Estimated by a model fitted to DFT

The Br_{O}–Mn_{i} complex in hafnia [Pca21] was studied in ML-predicted DFT-HSE06, where its pairing energy ((Br_{O}-Mn_{i})²⁻ formed from Br_{O}⁻ + Mn_{i}⁻, energy released on pairing) equals 0.58 eV.

The Cl_{C}–Mg_{C} complex in diamond (carbon) was studied in surrogate DFT-HSE06, where its pairing energy ((Cl_{C}-Mg_{C})⁰ formed from Cl_{C}⁺ + Mg_{C}⁻, energy released on pairing) equals 5.35 eV.

Be on Zr's site next to F on O's site in monoclinic ZrO2 [P21/c] was studied in ML-estimated DFT-HSE06, where its pairing energy (neutral defects, energy released on pairing) equals 4.31 eV.

Within ML-DFT-HSE06, the Re_{Ga}–Si_{Ga} complex in beta-gallium(III) oxide [C2/m] is found to have a pairing energy ((Re_{Ga}-Si_{Ga})²⁺ formed from Re_{Ga}⁺ + Si_{Ga}⁺, energy released on pairing) of -0.33 eV.

Within ML-predicted DFT-HSE06, the N_{O}–F_{i} complex in HZO [Pc] (an ordered alloy) is found to have a pairing energy (E_F at midgap, energy released on pairing) of 0.01 eV.

Within estimated DFT-HSE06, the P_{O}–P_{Si} complex in quartz (silicon dioxide) [P3221] is found to have a pairing energy (neutral defects, energy released on pairing) of 4.78 eV.

Within ML-predicted DFT-HSE06, the Si_{Zn}–C_{i} complex in zinc(II) oxide is found to have a pairing energy ((Si_{Zn}-C_{i})³⁺ formed from Si_{Zn}²⁺ + C_{i}⁺, energy released on pairing) of -0.98 eV.

Within ML-DFT-HSE06, W on Al's site next to interstitial O in α-Al2O3 [R-3c] is found to have a pairing energy ((W_{Al}-O_{i})²⁻ formed from W_{Al}⁰ + O_{i}²⁻, energy released on pairing) of 1.09 eV.

N on C's site next to interstitial K in 3C-SiC [F-43m] was studied in ML-estimated DFT-HSE06, where its pairing energy (E_F at the VBM, energy released on pairing) equals -0.51 eV.